Surrogate-model predictions

{"formula": "wurtzite AlN", "sg": "P63mc", "case": "first-neighbour pair formed by P substituting for Al and the C_N substitutional defect", "xc": "ML-estimated HSE06", "remark": "shallow levels aren't counted", "+2/+1 thermodynamic level (from VBM) [eV]": 0.11}
{"formula": "alpha-Al2O3", "sg": "R-3c", "case": "Sb occupying one Al site immediately neighbouring a single C atom replacing Al", "xc": "ML-estimated HSE06", "remark": "shallow levels aren't counted", "(+3/+1) level measured from the valence band maximum [eV]": 3.8}
{"formula": "bixbyite In2O3", "sg": "Ia-3", "case": "nearest-neighbor pair of substitutional Sc on the In sublattice and Li substituting for In", "xc": "ML-estimated HSE06", "remark": "shallow levels aren't counted", "+2/+1 ionization level above the VBM [eV]": 0.35}
{"formula": "zinc-blende GaAs", "sg": "F-43m", "case": "nearest-neighbor pair of Mg on the Ga site and substitutional Ga on the As sublattice", "xc": "ML-predicted HSE06", "remark": "shallow levels aren't counted", "0/-1 level, VBM-referenced [eV]": 0.54}
{"formula": "hexagonal La2O3", "sg": "P-3m1", "case": "complex of S at a site normally held by O and a single Be atom replacing La at nearest-neighbour separation", "xc": "ML-predicted HSE06", "remark": "shallow levels aren't counted", "+7/+5 level relative to the VBM [eV]": 0.77}
{"formula": "β-Si3N4", "sg": "P63/m", "case": "Fe_Si-Y_Si pair", "xc": "surrogate HSE06", "remark": "shallow levels aren't counted", "ε(+1/0) above the valence band maximum [eV]": 0.3}
{"formula": "bulk 2H-WSe2", "case": "Ta at a site normally held by W paired with the Ti_W substitutional defect at nearest-neighbour distance", "xc": "ML-predicted HSE06", "remark": "shallow levels aren't counted", "0/-1 ionization level above the VBM [eV]": 0.13}
{"formula": "Hf0.5Zr0.5O2 in hafnia's polar orthorhombic form, with Hf and Zr in alternate (001) planes", "case": "missing Hf atom beside a Na atom occupying a Hf site", "xc": "surrogate HSE06", "remark": "shallow levels aren't counted", "transition level above valence band (-1/-2) [eV]": 1.68}